Output of a DFT surrogate for materials that may not exist:

When monoclinic W6ZrC3 [P21/m, No. 11] is calculated with ML-r2SCAN, the rigidity modulus is 146 GPa.